Neural-network predictions for real and hypothetical materials (not simulated directly)

We ran ML-DFT-r2SCAN on Y₄TiZrHf₂ (R3) and found that its modulus of elasticity in shear is 32.3 GPa.
We ran ML-r2SCAN+rVV10 on GaInF (P3̄m1) and found that its modulus of elasticity in shear is 18.2 GPa.